At the ML-r2SCAN level, a neutral vacancy on the carbon sublattice in antiperovskite AlCe3C (C-rich limit) shows an energy of formation of 1.05 eV.
At the ML-r2SCAN level, a neutral vacancy on the oxygen sublattice in hafnium monoxide (HfO) (space group #189) (O-rich limit) shows an energy of formation of 5.95 eV.
At the ML-r2SCAN level, a neutral vacancy on the aluminum sublattice in Al2InAs3 (space group #9) (Al-rich limit) shows an energy of formation of 4.51 eV.
At the ML-r2SCAN level, a neutral Rh vacancy in CeRh2Si2 (space group I4/mmm) (Rh-rich) shows an energy of formation of 2.69 eV.
At the ML-r2SCAN level, a neutral Se vacancy in In2TeSe4 (space group I4/m) (Se-rich) shows an energy of formation of 1.79 eV.
At the ML-r2SCAN level, a neutral N vacancy in ErTa2N4 (space group Cmcm) (N-rich) shows an energy of formation of 3.30 eV.
At the ML-r2SCAN level, a neutral vacancy on the neodymium sublattice in SnNd2O5 (space group #15) (Nd-rich limit) shows an energy of formation of 12.92 eV.
According to ML-r2SCAN+rVV10, a neutral vacancy on the hydrogen sublattice in C4H8Cl2NpO3 (space group #15) (H-rich limit) has an energy of formation of 1.60 eV.
According to ML-r2SCAN+U, a neutral vacancy on the oxygen sublattice in TiPb2O6 (space group #136) (O-rich limit) has an energy of formation of 1.68 eV.
At the ML-r2SCAN level, a neutral vacancy on the nitrogen sublattice in Sr9Ge3N2 (space group #164) (N-rich limit) shows an energy of formation of 2.05 eV.
At the ML-r2SCAN+rVV10 level, a neutral Ta vacancy in ZnTa4S8 (space group F-43m) (Ta-rich) shows an energy of formation of 2.72 eV.
According to ML-r2SCAN, a neutral vacancy on the silicon sublattice in ordered Sn0.25Si0.75O2 (space group #2) (Si-rich limit) has an energy of formation of 13.60 eV.